Properties predicted by machine learning (not calculations):

ML-r2SCAN+rVV10 run on Ca3GeTe4 (Pmn21), (010) surface finished: ionization potential (IP) = 4.96 eV
ML-r2SCAN+rVV10 run on monoclinic Au(VO2)(VO3)4 (P21/c, #14), (10-2) surface plane finished: ionization potential (IP) = 8.40 eV
ML-DFT-r2SCAN run on Nb2BrNO10 (Cm), (010) surface finished: ionization potential (IP) = 7.88 eV
ML-DFT-r2SCAN run on rhombohedral BeZrN2 (R3m, #160), (11-20) surface plane finished: ionization potential (IP) = 4.38 eV